Machine-learning estimates for possibly hypothetical materials (not first-principles results)

Calculations on Tl3Pu2GeTe6 [C2/m] with ML-r2SCAN+rVV10 yield a bandgap calculated with spin–orbit coupling (SOC) of 0.01 eV.

Calculations on LaBi₇Ge₆O₂₄ [P6₃/mmc] with ML-HSE06 yield a bandgap calculated with spin–orbit coupling (SOC) of 4.09 eV.

With ML-r2SCAN+U, we obtain for TlCrNpO₆ [P-31c] a bandgap calculated with spin–orbit coupling (SOC) of 0.33 eV.

With ML-HSE06, we obtain for CsSb2S4 [P-1] a bandgap calculated with spin–orbit coupling (SOC) of 2.01 eV.